Machine-learning estimates, not calculations

When cubic Xe(110) covered by bcc V(100) is calculated with ML-r²SCAN+rVV10 (remark: this method failed a lab check: work of separation), the work of separation is 0.2 J/m².

When orthorhombic Nb₃B₄(101) covered by tetragonal MoSi₂(101) is calculated with ML-r²SCAN+rVV10, the work of separation is 4.4 J/m².